crystal; space group; theory; reflectance at 550 nm [%]
cubic VOs; No. 221; ML-DFT (r2SCAN); 57.0